## Ni2Sn4Te3S3 (R3m)
ML-r²SCAN+rVV10 results
hyperbolic spectral bandwidth Δ(ħω): 0.000 eV

## H4P3Se8Ta (No. 156)
ML-r²SCAN+rVV10 shifted to the HSE06 gap results
n at 589 nm: 3.12

## Fe2AgPd2 (Cmmm)
ML-r2SCAN results
optical reflectivity R at 450 nm: 56.3 %

## Al6Ni2Rh4Ti4YZr (No. 156)
ML-r2SCAN results
bulk modulus of elasticity: 148 GPa

## BaPt2Rh2Si (No. 99)
ML-r2SCAN results
bulk resistivity × electron mean free path: 15.4 ×10⁻¹⁶ Ω m²

## GdO7RbTa2 (No. 123)
ML-HSE06 results
predicted minimum direct band gap with spin-orbit coupling: 4.09 eV

## Ge3Mg2O8 (No. 12)
ML-r2SCAN results
n_max − n_min: 0.126

## Pt3CuB2 (Pm)
ML-r2SCAN results
C13: 163 GPa